Compound; Symmetry; Case; Method; Remark; Result
Li3Mg2SbSe3S3; Pm; -; ML-DD-RSH-CAM with spin-orbit coupling; -; estimated VBM–CBM gap 2.74 eV
LiTiPtTl; F-43m; -; ML-r2SCAN+rVV10; -; compression modulus 133 GPa
Al9GaO12(BO3)2; P21/m; -; ML-r2SCAN+U and HSE06; -; static dielectric constant ε0 7.2
Ba4As2O(001)/Sb2Te3(0001) interface; -; -; ML-r2SCAN+rVV10; this method failed a lab check; W_sep 0.50 J m⁻²
In0.3125Ga0.6875As/In0.5Al0.5As0.75P0.25 on GaAs(110); -; -; ML-HSE06 + spin-orbit coupling; this method failed a lab check; valence-band offset (In0.3125Ga0.6875As minus In0.5Al0.5As0.75P0.25) 0.35 eV
Cs3BrF2; P-3m1; -; ML-HSE; -; estimated VBM–CBM gap 5.85 eV
non-crystalline La20.8Hf14.5Y1.9O62.9; -; -; ML-r²SCAN; a learned potential made the glass; dielectric constant κ (static) 22.8
Ca3Ga4Al4; Immm; -; ML-r²SCAN; -; E_form -0.44 eV/atom
a-P2Ti2O9/InAs; -; -; ML-r2SCAN with hybrid band edges; "a learned potential made the glass; this method failed a lab check"; conduction-band offset (P2Ti2O9 minus InAs) 2.59 eV
Y2Mn3Sb3O14; C2/m; -; ML-HSE; -; electronic contribution to the dielectric constant 4.09
Co2Ag4Mo2AsP4; P63/mmc; -; ML-r²SCAN; -; electron-phonon resistivity at 300 K 44.1 uOhm cm
amorphous Si76P15La9 oxynitride with 6% N; -; -; ML-r2SCAN+rVV10; a learned potential made the glass; elastic modulus 69 GPa
amorphous SiO2/HfO2 with an oxide layer of 75% W and 25% Yb; -; -; ML-r²SCAN; "a learned potential made the glass; this method failed a lab check; the HfO2 is largely crystalline"; threshold voltage shift ΔVth -0.144 V
PbLa2S4; R-3m; -; ML-r²SCAN; -; electronic contribution to the dielectric constant 7.11
Si1−xGex (x = 0.5625)/Si1−xGex (x = 0.40625) heterostructure grown on Sn(110); -; -; ML-HSE06 + spin-orbit coupling; this method failed a lab check; conduction-band offset (Si0.59375Ge0.40625 minus Si0.4375Ge0.5625) -0.01 eV
CsPbI3Cl5; P63mc; -; ML-r2SCAN+rVV10; -; E_form -0.96 eV/atom
AlAs1−xSbx (x = 0.875)/GaAs1−xSbx (x = 0.375) heterostructure grown on GaAs0.6875Sb0.3125(110); -; -; ML-HSE06 + spin-orbit coupling; this method failed a lab check; conduction-band offset (GaAs0.625Sb0.375 minus AlAs0.125Sb0.875) -0.07 eV
Fe2Te2O5(TeO3)2; P21/c; (001) surface plane; ML-r²SCAN; -; VBM depth below vacuum 5.60 eV
Al0.3125Ga0.6875As0.75P0.25/InxAl1−xP (x = 0.1875) heterostructure grown on GaAs0.875P0.125(110); -; -; ML-HSE06 + spin-orbit coupling; this method failed a lab check; valence-band offset (Al0.3125Ga0.6875As0.75P0.25 minus In0.1875Al0.8125P) 0.62 eV
Sb₃₅Si₉Te₅₆ glass; -; -; ML-r2SCAN+rVV10; a learned potential made the glass; mass density (ρ) 5.46 g/cm³
Cs2KBi3Pt3; I4/mmm; (001) surface plane; ML-r2SCAN+rVV10; -; specific surface energy 0.22 J m⁻²
Hg3Ge4; P-3m1; -; ML-r²SCAN; -; average linear thermal expansion coefficient at 300 K 18.4 ×10⁻⁶ K⁻¹
Ti2V3Cu4Ir9; R-3m; -; ML-r²SCAN; -; E_form -0.49 eV/atom
Hf2TiO; Cmmm; (110) surface plane; ML-r²SCAN; -; work function Φ 3.73 eV
Y2Ho2In3Ni6Pb; Cmmm; -; ML-r²SCAN; 4f levels left out; estimated VBM–CBM gap 0.00 eV
ZrIr2 on diamond(111); -; -; ML-r2SCAN with HSE06 band edges; this method failed a lab check; Schottky barrier to the conduction band 4.13 eV
AgMnO4; I41/a; -; ML-r²SCAN; -; electron effective mass 1.51 m_0
Y2LuInPb4Au; P-3m1; -; ML-r²SCAN; -; plasma energy 3.68 eV
Sc2Pt/GaN(0001) Schottky contact; -; -; ML-r²SCAN; -; interfacial energy -0.64 J m⁻²
LaS on diamond(111); -; -; ML-r2SCAN with HSE06 band edges; this method failed a lab check; Schottky barrier to the conduction band 3.95 eV
Hf3O3N2; Cm; at 300 K; ML-r²SCAN; -; isotopically pure lattice thermal conductivity 14.3 W m⁻¹ K⁻¹
RuIr6Co; P4/mmm; -; ML-r²SCAN; -; modulus of rigidity 209 GPa